Ba3AuZn8 (P3m1, no. 156) by ML-r²SCAN → interband ε_2 at 5 eV 4.30
Ti6CuGa (Pmm2, no. 25) by ML-r²SCAN → interband ε_2 at 5 eV 7.16
Zr6AlSb2 (P-62m, no. 189) by ML-r²SCAN → interband ε_2 at 5 eV 9.0
ScTiCo2 (P4/mmm, no. 123) by ML-r²SCAN → interband ε_2 at 5 eV 9.9
SrInGeIrAu (R3, no. 146) by ML-r²SCAN → interband ε_2 at 5 eV 6.14
CoScBi2 (P-3m1) by ML-r²SCAN → interband ε_2 at 5 eV 8.18
SrAg2Zn10 (Fmmm, no. 69) by ML-r²SCAN → interband ε_2 at 5 eV 3.40
Y5Sc10B2S15 (P-43m) by ML-r²SCAN → interband ε_2 at 5 eV 5.56
HoAl (Pbcm, no. 57) by ML-r²SCAN → interband ε_2 at 5 eV 7.73
Zr3IrSe8 (R-3m) by ML-r²SCAN+rVV10 → interband ε_2 at 5 eV 8.6
CoMo2Mg5 (Fmm2, no. 42) by ML-r²SCAN → interband ε_2 at 5 eV 5.76
NaHf4S8 (R-3m, no. 166) by ML-r²SCAN → interband ε_2 at 5 eV 4.46